# Output of a DFT surrogate (not calculations)

NbS3 (P21/c), H(i) by ML-r²SCAN+rVV10 with HSE06 band edges (remark: further charges may be stable) → acceptor ionization energy (0/-) 0.68 eV
Sc7Sr22TaW3N33 (Cm) by ML-DFT-r2SCAN → shear modulus μ 49 GPa
Zr6FePd2 (P-62m) by ML-DFT-r2SCAN → formation energy from the elements -0.29 eV/atom
C (P63/mmc), isolated Ir solute atom by ML-r²SCAN+rVV10 → solution energy relative to the elemental solute 5.61 eV
TlLaS2 (R-3m), (0001) surface, from the bulk band edges by ML-DFT-HSE06 → VBM depth below vacuum 4.57 eV
Sr-ended SrHfO3(101)/Y(0001) interface by ML-r²SCAN+rVV10 (remark: this method failed a lab check) → interfacial work of separation 1.40 J/m2
TiNiS2 (R-3m) by ML-DFT-HSE06 → shear modulus μ 57 GPa
Na2GeSe3 (P21/c), (0 1 2) slab by ML-DFT-r2SCAN → VBM depth below vacuum 5.21 eV
Si1−xGex (x = 0.53125)/Ge, pseudomorphic on GaAs(001) by ML-HSE06 with spin–orbit coupling (remark: this method failed a lab check) → conduction band discontinuity ΔEc (positive if higher in the second layer) 0.25 eV
YAlO3(100)/Os(0001) interface by ML-r²SCAN+rVV10 with HSE06 band edges → n-type barrier height 3.53 eV
Ti5Ge3 on a Ge(100) substrate by ML-DFT-r2SCAN → interfacial energy σ 0.92 J/m2
Cs2AuFeO4 (C2/m) by ML-DFT-r2SCAN → ε∞ 3.89